A fitted model's guesses for possibly hypothetical materials (not first-principles results).

When tetragonal As1 Co1 Zn1 in P4/nmm is calculated with ML-DFT-r2SCAN, the formation energy is -0.10 eV atom⁻¹.
We ran ML-r2SCAN+rVV10 on cubic Os1 Sc2 Zn1(110) in Fm3̄m and found that its work function φ is 4.00 eV.
When a-Hf₀.₉Si₀.₁O₂ on 4H-SiC is calculated with ML-r2SCAN with hybrid band edges (remark: a learned potential made the glass; this method failed a lab check), the CBO (Hf₀.₉Si₀.₁O₂ − 4H-SiC) is 1.08 eV.
We ran ML-r2SCAN+rVV10 on rhombohedral Na1 Rh1 S1 Se1(112̄0) in R3m and found that its ionization energy is 4.52 eV.